Surrogate-model predictions

Q: What does ML-predicted r2SCAN+rVV10 give for trigonal silicon ditelluride (0001) grown on cubic TbMg(100)?
A: The work of separation is 2.95 J/m².

Q: What does ML-predicted r2SCAN+rVV10 give for Fm-3m PaAs(100) on Fm-3m TaN(100)?
A: The work of separation is 1.82 J/m².

Q: What does ML-predicted r2SCAN+rVV10 give for cubic sodium telluride (110) grown on tetragonal hafnium oxide (100)?
A: The work of separation is 1.05 J/m².

Task: estimate the ML-predicted r2SCAN+rVV10 result for hexagonal carbon(0001) grown on hexagonal aluminum diboride (10-11).
Answer: work of separation 0.38 J/m²

Q: What does ML-predicted r2SCAN+rVV10 give for cubic erbium antimonide (100) grown on rhombohedral potassium lanthanum sulfide (10-14) (remark: this method failed a lab check: work of separation)?
A: The work of separation is 0.97 J/m².

Q: What does ML-predicted r2SCAN+rVV10 give for orthorhombic TaNi3(100) grown on cubic LaMg3(111)?
A: The work of separation is 3.05 J/m².

Q: What does ML-predicted r2SCAN+rVV10 give for orthorhombic iridium monosilicide (010) grown on hexagonal ThIr5(10-10)?
A: The work of separation is 3.85 J/m².

Task: estimate the ML-predicted r2SCAN+rVV10 result for cubic gold(100) grown on orthorhombic platinum silicide (011).
Answer: work of separation 2.45 J/m²